Predictions of a model fitted to DFT:

We ran ML-r²SCAN on MgTiO2 (Ima2) and found that its formation energy is -2.77 eV per atom.

We ran ML-r²SCAN on a learned potential's paths on vacancy-mediated iron self-diffusion in Fe2NiIn (F-43m) (path: the easiest) and found that its migration barrier is 0.87 eV.

When CsRb2AcCl3F3 (I-4) is calculated with ML-HSE06, the predicted band gap is 6.64 eV.

When the α-Al(100)/tetragonal TlInTe2(211) interface is calculated with ML-r²SCAN+rVV10 with HSE06 band edges (remark: this method failed a lab check), the electron barrier is 0.22 eV.

When a-CaO-Al2O3 (32.5 mol% Al2O3, balance CaO) is calculated with ML-r²SCAN (remark: a learned potential made the glass), the static dielectric constant is 10.7.

When the InP(100)/Ti3Rh5 interface is calculated with ML-r²SCAN, the interface energy is 0.41 J/m².

We ran ML-HSE06 with spin–orbit coupling on an InAs0.375P0.625/AlAs heterostructure on GaSb(001) (remark: this method failed a lab check) and found that its electron barrier from the first layer into the second is 0.53 eV.

When Ba6PdS5 (C2/m) is calculated with ML-r²SCAN+rVV10, the shear modulus is 24.2 GPa.

We ran an ML model of a learned potential on a-As9Ge19Se72 and found that its density is 3.98 g/cm³.

When a neutral fluorine vacancy defect in CdCuF4 (Fm-3m) (F-rich) is calculated with ML-r²SCAN, the formation energy is 3.97 eV.

We ran ML-r²SCAN on a dilute Ge impurity in Pd (Fm-3m) and found that its heat of solution from its element is -1.45 eV.

We ran ML-r²SCAN+rVV10 on Sc(0001)/single-layer PdS2 and found that its unrelaxed work of separation is 6.79 J/m².

We ran ML-r²SCAN+rVV10 on monolayer GaTe on Mg(10-10) and found that its unrelaxed work of separation is 0.32 J/m².

We ran ML-r²SCAN with HSE06 band edges on O on Cl's site in Pb2NbO2(SeO3)2Cl (P21) (remark: further charges may be stable) and found that its transition level above valence band (0/-1) is 1.22 eV.

When Mn2FeAl (Pmm2) is calculated with ML-r²SCAN, the plasma frequency is 2.63 eV.

When ThMg14B2C9 (Immm) is calculated with ML-r²SCAN, the shear modulus is 62 GPa.